a (0001)-oriented O1 Pb2 Ti6 surface [P$\bar{3}$m1, no. 164] was studied in an ML model of the study of adsorption in HSE06 (starting from r²SCAN's structures), where its adsorption energy of OH by HSE06 equals -2.45 eV.